Neural-network predictions

Q: What does ML-hybrid DFT (HSE06) give for cubic In6NbTaS8 (space group P-43m, no. 215)?
A: The hole mass is 1.08 m_e.

Q: What does ML-hybrid DFT (HSE06) give for orthorhombic ZnSr2Sb2 (space group Cmc21, no. 36)?
A: The estimated band gap is 0.73 eV.

Task: estimate the ML-HSE06 + SOC result for the interface of In0.9375Ga0.0625As0.75P0.25 with Al0.5Ga0.5As0.3125Sb0.6875 (substrate: InAs0.5625P0.4375(110)) (remark: this method failed a lab check).
Answer: hole barrier from the first layer into the second -0.37 eV

Q: What does ML-r2SCAN+rVV10 with HSE06 band edges give for Ag vacancy in Al2Ag10SeS6O (space group P21) (remark: further charges may be stable)?
A: The transition level above valence band (0/-1) is 0.08 eV.

Q: What does ML-r2SCAN with HSE06 band edges give for nitrogen replacing oxygen in monoclinic ordered Mg0.5Cd0.5O (space group Cm, no. 8) (remark: further charges may be stable)?
A: The transition level above valence band (+1/0) is 0.83 eV.

Task: estimate the ML-r2SCAN and r2SCAN+rVV10 result for tetragonal SnSrF4 (space group P4/nmm, no. 129).
Answer: electronic permittivity 3.04

Task: estimate the ML-r2SCAN+rVV10 result for tetragonal ordered CeSb0.8As0.2 (space group I4/mmm, no. 139).
Answer: formation energy -1.37 eV per atom

Q: What does ML-DFT (r2SCAN) give for the orthorhombic Zn6NiFe(100) surface (space group Pmn21, no. 31)?
A: The adsorption energy of S by r2SCAN is -1.63 eV.